Estimates, from a fitted model

# ML-estimated lattice thermal conductivity κ_L [W/(m K)]; ML-estimated melting point [K]; ML-estimated formation enthalpy [eV/atom]; ML-estimated bulk modulus B [GPa]; ML-estimated Debye temperature [kelvin]
CdAgP: 1.13, 1000, -0.11, 79, 234
triclinic Al<sub>2</sub>ZnSnS<sub>6</sub> (P1): 4.42, 1300, -1.04, 38, 296
Pr0.36Ba0.54Fe4Sb12 (Im-3): 1.40, 1200, -0.21, 90, 292
Ni<sub>0.792</sub>Pd<sub>0.008</sub>FeOs: 11.4, 1800, 0.04, 230, 387
La0.89Os3.6Mo0.4O12.02: 4.86, 1500, -1.55, 150, 377
Nb0.8Co0.4Fe0.6Sb: 3.76, 1600, -0.31, 140, 350
PbS<sub>0.73</sub>Se<sub>0.27</sub>: 1.48, 1300, -0.50, 53, 180
LaRh<sub>0.279</sub>Mn<sub>0.651</sub>Sb<sub>2</sub>: 1.40, 1500, -0.87, 64, 225
Nb<sub>0.9</sub>B<sub>0.1</sub>CoO<sub>4</sub>: 10.7, 1700, -2.18, 180, 546
BaLa3Cr3Ag2Se11: 0.83, 1400, -1.36, 58, 221
K9Nd2Cd3P7: 1.04, 1100, -0.69, 29, 231
CrRuSb<sub>6</sub>: 1.77, 1100, -0.13, 90, 255
SrCo<sub>2</sub>Sb<sub>2</sub>: 3.21, 1300, -0.46, 53, 222
Mg<sub>2</sub>MnBi<sub>2</sub>: 2.11, 930, -0.25, 36, 173
Ba0.2025Ta0.6075CoSb: 3.00, 1600, -0.40, 120, 291
AgPO<sub>2</sub>: 1.46, 850, -1.51, 41, 255